Estimates, from a fitted model

ML-estimated coefficient of linear thermal expansion [10⁻⁶/K]:
Cu2Ga0.14Ge0.86Se3 | 10
TbRh3C | 8
Tb3ONS2 | 9
KNd3P3AuO14 | 11
MgHO2 | 14
Zr3GePC | 8
Ga5CuO8 | 7.8
Sm0.95La0.05 | 12
Rb2AsH15S11 | 29
Mn0.24Fe1.76O3 | 9
Cu3Al | 16
SnTa3O6 | 7.5
Ni3(PSe4)2 | 15
NaF0.5Cl0.5 | 36
Ni0.21Zn0.79O | 12
WI4 | 24
Er2WO6 | 7.1
HfNbTlC | 8
Al5TbZnO10 | 6.3
Sr2Hf6Ge3C4 | 8
LiCdSb | 19